# Approximate values from a learned model for real and hypothetical materials (not simulated directly)

Hf$_{2}$Ir$_{3}$Sc (#123) / ML-DFT (r2SCAN) / bulk modulus 200 GPa
W42Tc6Si11 (Pmm2) / ML-DFT (PBEsol) / bulk modulus 307 GPa